Estimated by a model fitted to DFT

crystal	method	separation work [J/m²]
cubic Yb(111) with a B2 PrMg(100) overlayer	ML-estimated r2SCAN+rVV10	1.41
bcc Cr(111) with a cubic LaRu2(111) overlayer	ML-estimated r2SCAN+rVV10	3.36